Estimates from a network trained on simulations (not first-principles results)

HfZr2Ru (Immm, #71) | ML-DFT (r2SCAN) | Im ε_inter at ħω = 2 eV 26.3
SrYFe2In4 (P-3m1, #164) | ML-DFT (r2SCAN) | bulk resistivity × electron mean free path 25.7 ×10⁻¹⁶ Ω m²
La4CoPt2Au9 (P3, #143) | ML-DFT (r2SCAN) | electronic density of states at the Fermi level N(EF) 0.396 per eV per atom
Sr4OF6 (P42/nmc, #137), absolute temperature 300 K | ML-DFT (r2SCAN) | phonon thermal diffusivity Dph 2.47 mm²/s